Estimates for ideal, clean interfaces

[ML-predicted r²SCAN+rVV10] Pd(110) (Fm-3m) deposited on NaInSe2(10-14) (R-3m) (remark: this method failed a lab check: work of separation): work of separation = 1.74 J/m^2
[ML-predicted r²SCAN+rVV10] Y(0001)/spinel-structured ZnGa2O4(001) stack (remark: this method failed a lab check: a work of adhesion's change between two substrates): work of separation = 2.48 J/m^2
[ML-predicted r²SCAN+rVV10] ZrIr3(111) (Pm-3m) deposited on Pd2Si(11-21) (P-62m): work of separation = 4.15 J/m^2
[ML-predicted r²SCAN+rVV10] W(111) (Im-3m) deposited on Ir(100) (Fm-3m): work of separation = 5.97 J/m^2
[ML-predicted r²SCAN+rVV10] FeAl3Si2(110) (Pbcn) deposited on CsO(011) (Immm) (remark: this method failed a lab check: work of separation): work of separation = 0.46 J/m^2
[ML-predicted r²SCAN+rVV10] Ta5Si3(110) (I4/mcm) deposited on Ta2Se3(10-1) (P21/m): work of separation = 1.81 J/m^2
[ML-predicted r²SCAN+rVV10] RuB2(001) (Pmmn) deposited on Y4C5(100) (Pbam): work of separation = 2.21 J/m^2
[ML-predicted r²SCAN+rVV10] K(110)/orthorhombic perovskite-structured CaSnO3(001) stack (remark: this method failed a lab check: a work of adhesion's change between two substrates): work of separation = 1.11 J/m^2
[ML-predicted r²SCAN+rVV10] P63/mmc Ti3Al(0001) on P6222 NbGe2(0001): work of separation = 4.47 J/m^2
[ML-predicted r²SCAN+rVV10] HfTe2(0001) (P-3m1) deposited on CoSi2(111) (Fm-3m): work of separation = 0.52 J/m^2
[ML-predicted r²SCAN+rVV10] YSe(100) (Fm-3m) deposited on ThN(100) (Fm-3m): work of separation = 1.01 J/m^2
[ML-predicted r²SCAN+rVV10] BaAu2P4(001) (Fddd) deposited on CuI(10-10) (P63mc): work of separation = 0.56 J/m^2